Properties predicted by machine learning for materials that may not exist:

compound  functional  remark  electron barrier [eV]
film of HfGe on 3C-SiC (100)  ML-r2SCAN with HSE06 band edges  this method failed a lab check  0.35
ErBi on GaAs(001)  ML-r2SCAN with HSE06 band edges  this method failed a lab check; 4f levels left out  0.45
film of Ta$_{2}$C on c-BN (110)  ML-r2SCAN with HSE06 band edges  this method failed a lab check  3.09
NbIr3 on CdZnTe2(001)  ML-r2SCAN with HSE06 band edges  this method failed a lab check  0.96
film of V$_{3}$Ge on AlN (000$\bar{1}$)  ML-r2SCAN with HSE06 band edges  this method failed a lab check  2.33
Nb3Os on diamond(001)  ML-r2SCAN with HSE06 band edges  this method failed a lab check  3.97
TiAl on O-terminated diamond(111)  ML-r2SCAN with HSE06 band edges  this method failed a lab check  3.29
TiIr on GaN(000-1)  ML-r2SCAN with HSE06 band edges  this method failed a lab check  0.70
film of RhSn on InP (110)  ML-r2SCAN with HSE06 band edges  this method failed a lab check  0.37
YIr2 on SiGe(001)  ML-r2SCAN with HSE06 band edges  this method failed a lab check  0.55
film of AuSn on ZnO (000$\bar{1}$)  ML-r2SCAN with HSE06 band edges  this method failed a lab check  0.21
Ag3Sb on InAlAs2(110)  ML-r2SCAN with HSE06 band edges  this method failed a lab check  0.75
film of RhAs on diamond (110)  ML-r2SCAN with HSE06 band edges  this method failed a lab check  4.15
film of ScSe on diamond (100)  ML-r2SCAN with HSE06 band edges  this method failed a lab check  4.39
film of PtZn on Si (100), with Se segregated at the interface  ML-r2SCAN with HSE06 band edges  this method failed a lab check  0.41
Ni4B3 on SiGe(110)  ML-r2SCAN with HSE06 band edges  this method failed a lab check  0.66
film of YGa$_{6}$ on Si (100), with H segregated at the interface  ML-r2SCAN with HSE06 band edges  this method failed a lab check  0.23
Er2Pt on ZnO(000-1)  ML-r2SCAN with HSE06 band edges  this method failed a lab check; 4f levels left out  -0.17
film of ErSb on GaN (10$\bar{1}$0)  ML-r2SCAN with HSE06 band edges  this method failed a lab check; 4f levels left out  0.81
film of ZrNi$_{3}$ on AlGaAs$_{2}$ (110)  ML-r2SCAN with HSE06 band edges  this method failed a lab check  0.77
film of ScIn$_{3}$ on InGaP$_{2}$ (110)  ML-r2SCAN with HSE06 band edges  this method failed a lab check  0.68
film of YRh$_{2}$ on ZnTe (001)  ML-r2SCAN with HSE06 band edges  this method failed a lab check  0.87
film of Nb$_{3}$Sb on Si (110)  ML-r2SCAN with HSE06 band edges  this method failed a lab check  0.37
film of Nb$_{3}$Os on Si (100), with B segregated at the interface  ML-r2SCAN with HSE06 band edges  this method failed a lab check  0.36